crystal; symmetry; case; theory; remark; result
Rh-Au-In compound RhAuIn3; #156; -; ML-r2SCAN meta-GGA; -; density 10.3 g/cm³
NbCr2GaAsO10; #2; -; ML-r2SCAN+U; -; gap slope with pressure 0 meV/GPa
BaTeAl2Ge2; #164; -; ML-r2SCAN meta-GGA; -; wavelength (dip in reflectance) 569 nm
Na4EuP2S8; #72; -; ML-r2SCAN+rVV10; -; vibrational free energy (600 K) -134 meV/atom
KGaSiS4; #82; -; ML-r2SCAN+rVV10; -; vibrational free energy (50 K) 44.2 meV/atom
Hf3ZrS8; R-3m; Nb on Hf's site, in the growth that favours it most; ML-r2SCAN+rVV10 with HSE06 band edges; further charges may be stable; formation energy with Fermi level at valence band top (charge -1) 2.30 eV
magnesium gold copper boride (Mg3Au3Cu2B); #189; -; ML-r2SCAN meta-GGA; -; absorption of a small sphere in water (400 to 700 nm) 17.5 μm²/μm³
cobalt tantalum selenide (Co24TaSe50); #164; -; ML-r2SCAN+rVV10; -; states at Fermi level 0.469 per eV per atom
hafnium sodium arsenide (HfNa2As2); #164; -; ML-r2SCAN meta-GGA; -; density 5.36 g/cm³
Rb2VI3F; #71; -; ML-r2SCAN+U+rVV10; -; hole density of states mass 10.7 m_e
La-Y-Co-Ag compound La5Y10Co3Ag6; #67; -; ML-r2SCAN meta-GGA; -; elastic constant (C44) 16.2 GPa
yttrium rhodium germanide (Y5Rh2Ge); #140; -; ML-r2SCAN meta-GGA; -; hydrostatic bulk modulus 69 GPa